ML estimates.

LiIn(SeO4)2 (R-3) was studied in ML-r2SCAN, where its elastic constant (C13) equals 25 GPa. In2SiS5 (Cmc2_1) was studied in ML-r2SCAN + spin-orbit coupling, where its valence spin splitting equals 2.36 meV. amorphous As27Se37Te36 was studied in ML-r2SCAN+rVV10 (remark: a learned potential made the glass), where its mean bond length equals 2.561 Å. Within ML-r2SCAN, Co3Ge2 (Pnma) is found to have a vibrational free energy (50 K) of 35.9 meV/atom.